Surrogate-model predictions

estimated r²SCAN+rVV10 predicts that Ga4GeO8 (001) on PdF4 (110) has a work of interfacial separation of 0.93 J/m2.
estimated r²SCAN+rVV10 predicts that V (100) on AgAlSe2 (101) (remark: this method failed a lab check: work of separation) has a work of interfacial separation of 2.38 J/m2.
estimated r²SCAN+rVV10 predicts that CdP2 (100) on PrN (100) has a work of interfacial separation of 0.94 J/m2.
estimated r²SCAN+rVV10 gives Ti2N (210) on Ta2N (11-2-1) a work of interfacial separation of 4.85 J/m2.
estimated r²SCAN+rVV10 gives HfMo2 (110) on ZnAl2Se4 (100) (remark: this method failed a lab check: work of separation) a work of interfacial separation of 1.9 J/m2.
estimated r²SCAN+rVV10 predicts that TaP (103) on SmSI (0001) (remark: this method failed a lab check: work of separation) has a work of interfacial separation of 0.23 J/m2.
estimated r²SCAN+rVV10 predicts that Ti3AlN (110) on tetragonal BaTiO3 (100) (remark: this method failed a lab check: work of separation) has a work of interfacial separation of 3.6 J/m2.
estimated r²SCAN+rVV10 predicts that Co2B (110) on KCl (100) (remark: this method failed a lab check: work of separation) has a work of interfacial separation of 0.53 J/m2.
estimated r²SCAN+rVV10 gives Ti5Si4 (001) on Pt5Se4 (001) a work of interfacial separation of 2.61 J/m2.
estimated r²SCAN+rVV10 gives RuAl (110) on Y2C (10-14) a work of interfacial separation of 2.82 J/m2.
estimated r²SCAN+rVV10 predicts that CuAu3 (111) on HfSe2 (0001) (remark: this method failed a lab check: work of separation) has a work of interfacial separation of 0.65 J/m2.
estimated r²SCAN+rVV10 gives Ru (10-11) on CuGaSe2 (103) (remark: this method failed a lab check: work of separation) a work of interfacial separation of 3.06 J/m2.
estimated r²SCAN+rVV10 predicts that Cu3Sn (100) on K3Sb (0001) (remark: this method failed a lab check: work of separation) has a work of interfacial separation of 0.77 J/m2.
estimated r²SCAN+rVV10 gives Ir4Si5 (001) on PdGe (011) a work of interfacial separation of 2.86 J/m2.
estimated r²SCAN+rVV10 gives R-3 ZnTiO3(0001) on P63mc CdSe(0001)A a work of interfacial separation of 0.71 J/m2.
estimated r²SCAN+rVV10 predicts that Re (0001) on SrTl (100) has a work of interfacial separation of 2.32 J/m2.